According to ML-r²SCAN+rVV10, TiInSe4 (C2/m) has a density of states at the Fermi level of 0.401 per eV per atom.
At the ML-r²SCAN+U level, Ca2O8P3 (C2/m, no. 12) (T = 300 K) shows a lattice thermal conductivity including grain-boundary scattering (100 nm grains) of 2.48 W/m-K.
At the ML-HSE06 + SOC level, InAs/In0.8125Ga0.1875P, strained to ZnS0.3125Te0.6875 (001) shows an estimated Eg(InAs) of 0.326 eV.
According to ML-r2SCAN, Zr2PdBi3 (P-4m2) has a DOS at the Fermi level (SOC included) of 0.573 per eV per atom.